Please note that all values here are machine-learned estimates of the indicated method's results, not actual calculations or measurements. Some random noise has been added.

In ML-estimated HSE06, the binding energy associated with an interstitial Mo atom paired with one Si atom in place of a host Se atom at nearest-neighbour distance in WSe2 (P63/mmc) (remark: all defects neutral) is about 2.6 eV.
For the solute segregation energy (energy with the dopant at its preferred interface site less that with it in the semiconductor) for Al on the Si sublattice at the interface of PtTe2 (relaxed from COD 1537197) on Si(110) (remark: an idealized interface), the ML-estimated r2SCAN value is about -1.23 eV.
In the case of substitutional O on the N site adjacent to a single Bi atom replacing Ga in wurtzite GaN, the neutral-pair binding energy (positive when the pair is more stable than its separate neutral parts) from ML-estimated HSE06 is about 1.8 eV.
Based on ML-estimated HSE06, the neutral complex binding energy for interstitial Fe adjacent to As substituting for Ge in SiGe, ordered as zinc blende (the real alloy is random) is estimated at 0.3 eV.
The ML-estimated r2SCAN+rVV10 prediction for the relaxed interfacial work of separation of Cu(001) on VSi-ended V3Si(001) (A15 structure) with 6.9e14 B atoms per square centimetre between them (remark: this method has passed no lab check, and failed one on pairs that react) is 3.99 J/m2.
The ML-estimated HSE06 prediction for the total binding energy of the SeAlV complex in germanium (remark: all defects neutral) is 2.8 eV.
